Surrogate-model predictions

Formula & Space group & System & Theory & Result \\
\hline
quartz (SiO2) & P3221 & Be on Si's site next to Sn on Si's site & ML-HSE06 & binding energy in the neutral charge state 0.82 eV \\
diamond & - & complex of one Cl atom in an interstitial position and Al on the C sublattice at nearest-neighbour separation & ML-predicted HSE06 & defect-pair binding energy for Al_C(+1) + Cl_i(+1) → Al_C–Cl_i(+2) 1.82 eV \\